Estimated by a model fitted to DFT

## ZnO (10−10) with a NiAl (110) overlayer
ML-estimated r2SCAN+rVV10 results
remark: this method failed a lab check: a work of adhesion's change between two substrates
work of interfacial separation per unit area: 1.68 J/m^2

## ZnF2 (110)/Ca2SnO4 (101) interface
ML-estimated r2SCAN+rVV10 results
interface separation energy: 1.2 J/m^2